ML estimates for possibly hypothetical materials (not simulated directly).

- InxGa1−xAs (x = 0.1875)/Al0.5625Ga0.4375As0.8125P0.1875 heterostructure grown on GaAs(001): ML-HSE06+SOC (remark: this method failed a lab check) hole barrier from the first layer into the second layer 0.47 eV
- AlAs/InP0.75Sb0.25 on GaSb(001): ML-HSE06+SOC (remark: this method failed a lab check) hole barrier from the first layer into the second layer -0.24 eV
- InAs/Hg0.375Cd0.625S0.625Te0.375 heterostructure grown on AlAs(001): ML-HSE06+SOC (remark: this method failed a lab check) hole barrier from the first layer into the second layer 0.33 eV
- Zn0.9375Cd0.0625S0.375Te0.625/GaAs1−xSbx (x = 0.8125) heterostructure grown on InP(001): ML-HSE06+SOC (remark: this method failed a lab check) hole barrier from the first layer into the second layer -1.02 eV